Surrogate-model predictions for materials that may not exist:

Calculations on Sc6Cr7Te11 (space group R-3) with ML-r²SCAN yield an estimated band gap of 0.0 eV.